Machine-learning estimates, not calculations

P42/mnm TaO2(100)/Pm-3m Ti3InN(111) junction; ML-r2SCAN+rVV10; work of separation (WoS) 2.9 J/m2
I4/mmm TaNi2(110)/R-3m RbLuS2(10-14) junction; ML-r2SCAN+rVV10 (remark: this method failed a lab check: work of separation); work of separation (WoS) 1.3 J/m2
P63/mmc WB2(0001)/Immm Sr2PdO3(001) junction; ML-r2SCAN+rVV10 (remark: this method failed a lab check: work of separation); work of separation (WoS) 1.7 J/m2
Pm-3m YB6(110)/F-43m GaAs(100) junction; ML-r2SCAN+rVV10 (remark: this method failed a lab check: work of separation); work of separation (WoS) 1.5 J/m2
Fm-3m GeTe(100)/I-42d MgGeAs2(001) junction; ML-r2SCAN+rVV10; work of separation (WoS) 0.8 J/m2
Pm-3m YZn(111) on P4/mmm PdHg(101); ML-r2SCAN+rVV10; work of separation (WoS) 2.7 J/m2
P21 AsS2(100)/P4/nmm Ba2OTe(001) junction; ML-r2SCAN+rVV10; work of separation (WoS) 0.4 J/m2
I4/mcm Ta2Si(101)/I-42d CuAlS2(101) junction; ML-r2SCAN+rVV10 (remark: this method failed a lab check: work of separation); work of separation (WoS) 2 J/m2
Fd-3m HfMo2(110) on Cmcm BaPd(010); ML-r2SCAN+rVV10; work of separation (WoS) 2 J/m2
Fm-3m Pb(111)/P42/nmc Nb4O5(101) junction; ML-r2SCAN+rVV10; work of separation (WoS) 1.3 J/m2
Ir(001) on Sr-ended SrVO3(001) (cubic perovskite structure); ML-r2SCAN+rVV10 (remark: this method has passed no lab check, and failed one on pairs that react); interfacial cleavage energy 1.6 J/m2
Pm-3n Nb3Pt(100)/I-42m NiSi3P4(100) junction; ML-r2SCAN+rVV10 (remark: this method failed a lab check: work of separation); work of separation (WoS) 4 J/m2
P21/m MoTe2(001) on Cmcm Nb2B3(111); ML-r2SCAN+rVV10; work of separation (WoS) 1 J/m2
Fm-3m TiC(100) on P4/mmm BaNb4O6(001); ML-r2SCAN+rVV10; work of separation (WoS) 2.5 J/m2
Fd-3m ZrW2(110) on P-62m TaN(10-11); ML-r2SCAN+rVV10; work of separation (WoS) 4.1 J/m2
P63/mmc Pt2Si3(0001)/Pmc21 ScAlN2(010) [wurtzite (10-10)] junction; ML-r2SCAN+rVV10 (remark: this method failed a lab check: work of separation); work of separation (WoS) 2.8 J/m2